# Output of a DFT surrogate for materials that may not exist

Compound & Symmetry & Case & Method & Result \\
\hline
ZnMg$_3$S$_4$ & P$\bar{4}$3m & T = 300 K & ML-r²SCAN+rVV10 & k$_L$ (no isotope scattering) 18.8 W/(m K) \\
CdHgLa (001) & Pnma & - & an ML model of the study of adsorption in HSE06 (starting from r²SCAN's structures) & hybrid-DFT (HSE06) adsorption energy for *H -0.42 eV \\